Machine-learning estimates for materials that may not exist (not calculations).

Td-WTe2/single-layer Bi2Te3 contact by ML-r²SCAN+rVV10 with HSE06 band edges (remark: this method failed a lab check) => electron barrier -0.25 eV
Si0.21875Ge0.78125/Si0.75Ge0.21875Sn0.03125 on Si0.75Ge0.25(110) by ML-HSE06 + SOC (remark: this method failed a lab check) => hole barrier from the first layer into the second 0.47 eV